Approximate values from a learned model for materials that may not exist (not simulated directly).

At the ML-r²SCAN+rVV10 level, amorphous Zr42Te58 (remark: a learned potential made the glass) shows a mass density (ρ) of 5.90 g/cm3. At the ML-r²SCAN+rVV10 level, a-Ta2O5-B2O3 (29 mol% B2O3, balance Ta2O5) (remark: a learned potential made the glass) shows a mass density (ρ) of 6.27 g/cm3. At the ML-r²SCAN+rVV10 level, amorphous Sb26As29S45 (remark: a learned potential made the glass) shows a mass density (ρ) of 4.11 g/cm3. At the ML-r²SCAN+rVV10 level, amorphous Al66Si27Sr7 oxide (remark: a learned potential made the glass) shows a mass density (ρ) of 2.98 g/cm3.